Machine-learning estimates, not calculations

| Formula | Functional | Remark | Work of separation W_sep [J m⁻²] |
|---|---|---|---|
| Ta2AlC(0001) (P6_3/mmc)/ZnSe(111)B (F-43m) interface | ML-estimated r2SCAN+rVV10 | this method failed a lab check: work of separation | 2.8 |
| Al(111) (Fm-3m)/NbSi2(0001) (P6_222) interface | ML-estimated r2SCAN+rVV10 | - | 3 |
| La(110) (Fm-3m)/CaS(100) (Fm-3m) interface | ML-estimated r2SCAN+rVV10 | this method failed a lab check: work of separation | 1 |
| CoGa3(001) (P4_2/mnm)/Cu3Au(100) (Pm-3m) interface | ML-estimated r2SCAN+rVV10 | - | 3.3 |
| ThGe(100) (Fm-3m)/CrO2(100) (P4_2/mnm) interface | ML-estimated r2SCAN+rVV10 | - | 2.5 |
| Pnma SrY2O4(001) on P-3m1 La2O3(0001) | ML-estimated r2SCAN+rVV10 | - | 1.2 |
| RuAl(100) (Pm-3m)/TiSi2(111) (Fddd) interface | ML-estimated r2SCAN+rVV10 | - | 5.6 |
| Mo2N(001) (I4_1/amd)/InP(110) (F-43m) interface | ML-estimated r2SCAN+rVV10 | this method failed a lab check: work of separation | 2.1 |
| CuAu(101) on RhSi(110) (FeSi structure) | ML-estimated r2SCAN+rVV10 | this method has passed no lab check, and failed one on pairs that react | 2.6 |
| Pa(110) (I4/mmm)/Si(100) (Fd-3m) interface | ML-estimated r2SCAN+rVV10 | this method failed a lab check: work of separation | 3.2 |
| La(110) (Fm-3m)/TiSi2(010) (Fddd) interface | ML-estimated r2SCAN+rVV10 | - | 2.8 |
| Ba3SnO(111) (Pm-3m)/ZnS(111)A (F-43m) interface | ML-estimated r2SCAN+rVV10 | this method failed a lab check: work of separation | 1.6 |
| K(110) on TaB(111) (CrB structure) | ML-estimated r2SCAN+rVV10 | this method has passed no lab check, and failed one on pairs that react | 1.1 |
| Imm2 SrSi6N8(100) on P42/ncm AuBr(001) | ML-estimated r2SCAN+rVV10 | - | 0.3 |
| Fm-3m YP(100) on I4/mmm Mn2Au(001) | ML-estimated r2SCAN+rVV10 | - | 1.9 |
| NdZn(110) (Pm-3m)/Sb2TeSe2(0001) (R3m) interface | ML-estimated r2SCAN+rVV10 | this method failed a lab check: work of separation | 1.6 |